# Predictions of a model fitted to DFT for known or invented materials (not calculations)

ML-HSE06 run on amorphous Y42S42Mg16 oxide (remark: a learned potential made the glass) finished: estimated band gap including tail states = 5.62 eV
ML-r2SCAN with HSE06 band edges run on CoIn₂ on an AlN (0001̄) substrate (remark: this method failed a lab check) finished: electron Schottky barrier = 3.43 eV